* Ta<sub>3</sub>Sr/a-ZrO<sub>2</sub> gate stack: ML-DFT-r2SCAN (remark: a learned potential made the glass) unrelaxed interfacial separation energy per unit area 2.67 J/m^2
* amorphous Sn<sub>0.33</sub>Zn<sub>0.29</sub>Hf<sub>0.22</sub>Zr<sub>0.16</sub>O<sub>1.71</sub>: ML-DFT-r2SCAN (remark: a learned potential made the glass) static relative permittivity ε<sub>r</sub> 17.0
* SrCaNi<sub>3</sub>W<sub>3</sub>O<sub>15</sub> (Pc, no. 7): ML-DFT-HSE06 estimated band gap 1.11 eV
* P21/c Ba3P14(010) on Pnma YScO3(100): ML-r2SCAN+rVV10 with HSE06 band edges VBM of the film relative to the substrate 1.89 eV
* Be4MnO5 (P21): ML-r2SCAN+U hole effective mass m<sub>p</sub>* 10.3 mₑ
* PdTi<sub>3</sub>O<sub>7</sub> (P2<sub>1</sub>/m, no. 11), (10-2) face: ML-DFT-r2SCAN surface energy σ 0.80 J/m^2
* Ba<sub>4</sub>Se<sub>3</sub>S (Pmmm, no. 47), Se-site Nd: ML-DD-RSH-CAM (remark: further charges may be stable; 4f levels left out) (+1/0) CTL above the VBM 2.84 eV
* Cs3VO3(O2) (Cm): ML-DFT-r2SCAN modulus of rigidity (G) 9.8 GPa
* α-FeSi2 on 4H-SiC(000-1): ML-r2SCAN with HSE06 band edges (remark: this method failed a lab check) barrier height Φ<sub>Bn</sub> 1.08 eV
* amorphous In79Sn13Zr8 oxide: ML-DFT-r2SCAN (remark: a learned potential made the glass) static relative permittivity ε<sub>r</sub> 16.7
* Ba<sub>4</sub>Ag<sub>8</sub>SnGe<sub>3</sub>Se<sub>16</sub> (P3<sub>1</sub>21, no. 152): ML-r2SCAN+rVV10 hole effective mass m<sub>p</sub>* 0.85 mₑ
* Sc<sub>2</sub>MnZn (Imm2, no. 44): ML-DFT-r2SCAN ω<sub>p</sub> 3.14 eV